Estimates, from a fitted model

# ML-estimated band gap [eV]; ML-estimated isotropic shear modulus [gigapascals]; ML-estimated bulk modulus [GPa]; ML-estimated energy of formation [eV atom⁻¹]; ML-estimated characteristic Debye temperature [K]
Cs3Bi0.73Sb1.27Br9 | 2.40 7.3 13.8 -1.31 130
Cd12Ge17(La4O29)2 | 3.92 39 109 -2.24 360
BaNi3O4 | 1.92 44 91 -1.63 350
Sr0.9Ba0.1TiN2 | 1.66 54 115 -1.51 430
Al0.9Ga0.1VTe2O8 | 2.89 40 49.7 -1.95 380
Ba2GeO4 [Cmce] | 5.14 34 75 -2.83 310
Cs2Sn2Hg3S8 | 2.60 11 20.0 -0.67 150
Sr2V2ZnO8 | 3.31 35 80 -2.75 390
B0.8O0.2 | 3.26 180 203 -0.89 1300
Rb2SrSnH3Cl5 | 4.43 9 17.8 -1.50 180
K0.94Rb0.06ReO4 | 4.43 12 22.0 -1.91 210
Se0.3S0.7 | 2.29 6.9 10.4 0.00 160
Ir0.603Rh0.067S2 | 1.51 79 121 -0.47 380
Al4.85Mn0.15Lu3O12 | 4.86 110 192 -3.63 610
Sc3Cr2FeH3Se7 | 0.70 29 55 -1.05 270
Ge0.05Sn0.95Te | 0.24 21 37.7 -0.30 200